InLa$_{4}$S$_{3}$ [Pm$\bar{3}$m, cubic] by ML-DFT-r2SCAN => E$_{form}$ -1.9 eV/atom
Sc5Rh4Au [P4/mmm] by ML-DFT-r2SCAN => shear modulus of elasticity 53 GPa
FeMg$_{2}$TeO$_{6}$ [Imm2, orthorhombic], Fe_Mg + Mg_Fe antisite pair, charge: 0 by ML-DFT-r2SCAN => site-exchange energy for two neighboring atoms 0.1 eV
amorphous (SiO$_{2}$)$_{0.667}$(Y$_{2}$O$_{3}$)$_{0.2}$(Al$_{2}$O$_{3}$)$_{0.133}$ by ML-r²SCAN+rVV10 (remark: a learned potential made the glass) => mass per unit volume 3.4 g cm⁻³